Within ML-DFT (PBEsol), BaSrZnMoO6 [F-43m, no. 216] is found to have a formation energy of -2.44 eV per atom. Within ML-r2SCAN+rVV10, melt-quenched amorphous Ta–Te–Se–S (7 at.% Ta, 18 at.% Te, 4 at.% Se and 71 at.% S) (remark: a learned potential made the glass) is found to have a Young's modulus of 15.0 GPa. Ta-ended Ta2N (10−11) (ε-Fe2N type) covered by Ce (111) was studied in ML-r2SCAN+rVV10 (remark: this method failed a lab check), where its work of separation equals 3.63 J/m². a Pt3Ni/a-SiO2 gate stack was studied in ML-DFT (r2SCAN) (remark: a learned potential made the glass; this method failed a lab check), where its effective work function equals 5.01 eV. The (110) face of Zn5BeGa2Al10O24 [C2, no. 5] was studied in ML-DFT (r2SCAN), where its ionization potential equals 6.57 eV. La2GeSbO8 [C2] was studied in ML-DFT (r2SCAN), where its hole mass equals 5.6 m_e. Within ML-DFT (r2SCAN), amorphous Ta52Si38Nb10 oxide (remark: a learned potential made the glass) is found to have a static dielectric constant of 11.0. Within ML-DFT (r2SCAN), Ca and Mo on each other's sites in Ca3MoN4 [Pmn21, no. 31] (charge: 0) is found to have an energy to exchange two nearby atoms of 4.75 eV. Imm2 Cu2GeTe3(121) on Pm-3m K3AuO(110) was studied in ML-r2SCAN+rVV10 (remark: this method failed a lab check), where its work of separation equals 0.63 J/m². Within ML-DFT (r2SCAN), Fe8S [I4/mmm] is found to have an estimated band gap of 0.00 eV. Mg on Sn's site in Be2SnGeAs4 [I-4] (in the growth that favours it most) was studied in ML-r2SCAN with HSE06 band edges (remark: further charges may be stable), where its formation energy with Fermi level in mid gap equals 0.83 eV. F at the O position in Te2O3(PO4)2 [Cmmm, no. 65] was studied in ML-hybrid DFT (HSE06) (remark: further charges may be stable), where its transition level above valence band (+1/0) equals 2.56 eV. Within ML-DFT (r2SCAN), melt-quenched amorphous InZnTaOx (In:Zn:Ta = 76:14:10) (remark: a learned potential made the glass) is found to have a static dielectric constant of 17.2. crystalline AlIr on amorphous HfSiO4 was studied in ML-DFT (r2SCAN) (remark: a learned potential made the glass), where its unrelaxed work of separation equals 1.73 J/m². NdBiTe [P4/nmm, no. 129] was studied in ML-r2SCAN+rVV10, where its bulk modulus equals 61 GPa. Within ML-DFT (r2SCAN), the (0001) face of GeV4Se8 [R3m, no. 160] is found to have a surface energy of 0.30 J/m².